Calculated results with some random noise added

Calculations on Ru atom at an interstitial site in the +2 charge state in cubic BN with approximate r2SCAN yield a migration enthalpy (in all three dimensions) of 3.71 eV.
Calculations on Zn interstitial [+2] in Sc2O3 (bixbyite) with approximate r2SCAN yield a rate-limiting migration barrier (in all three dimensions) of 1.14 eV.
With approximate r2SCAN, we obtain for the B_Al-V_Al pair [-3] in AlN in P63mc (wurtzite) a migration energy (within the (0 0 1) plane) of 1.84 eV.
Calculations on migration of interstitial C in MgO in Fm-3m (rock-salt, charge 0, unpaired electrons: 2) with approximate HSE06 yield a kinetic barrier to long-range diffusion (in all three dimensions) of 2.56 eV.
Calculations on the -4 state of the Ge_Sn–V_Sn complex in SnO2 in P42/mnm (rutile) with approximate HSE06 (remark: r2SCAN's barrier changed by -0.31 eV from the smaller supercell to the larger, so it may not be converged in the cell's size) yield an energy barrier for diffusion (excluding formation) (in all three dimensions) of 2.7 eV.
With approximate r2SCAN, we obtain for W on interstitial sites [+6] in anatase TiO2 (remark: In r2SCAN a form with the displaced host atom further from the guest, or the host further rearranged, lies up to 0.5 eV below the lowest compact form) a rate-limiting migration barrier (in all three dimensions) of 2.36 eV.
With approximate HSE06, we obtain for P atom at an interstitial site in charge state -1 in HfO2 (monoclinic) an activation energy for migration (within the (1 0 0) plane) of 1.16 eV.
With approximate HSE06, we obtain for vacancy-assisted N on P sites (with V_P), q = +1 in zinc-blende GaP (remark: At the lowest form or the saddle a carrier is only weakly bound, and spreads over much of the supercell) a kinetic barrier to long-range diffusion (in all three dimensions) of 3.16 eV.
With approximate r2SCAN, we obtain for Ta migration by the interstitial mechanism in GaSb in F-43m (zinc-blende, charge +2, unpaired electrons: 3) (remark: The search reached its limit of time before it had tried every likely hop, so a lower path is likelier than usual; The lowest form's or the saddle's largest moves, in the smaller cell and then in HSE06, add up to over 0.8 Å, so HSE06's value is less sure) a hopping barrier for long-range diffusion (in all three dimensions) of 1.34 eV.
With approximate r2SCAN, we obtain for H on interstitial sites in the +1 charge state in 4H-SiC an activation energy for migration (within the (0 0 1) plane) of 0.6 eV.
With approximate r2SCAN, we obtain for Zn_int(0) in CaF2 in Fm-3m (fluorite-type) a kinetic barrier to long-range diffusion (in all three dimensions) of 1.06 eV.